Surrogate-model predictions

| compound | method | remark | work of separation [J/m²] |
|---|---|---|---|
| Sr-terminated SrMoO3(001)/K(110) interface | ML-r²SCAN+rVV10 | this method has passed no lab check, and failed one on pairs that react | 0.37 |